Surrogate-model predictions for materials that may not exist

Calculations on Mg5PtIn2Co2 in P4/mbm with ML-DFT (r2SCAN) yield an ε_2 at 0.5 eV excluding the intraband (Drude) term of 76.

Calculations on IrZnZr2 in No. 11 with ML-DFT (r2SCAN) yield a hyperbolic window width of 0.000 eV.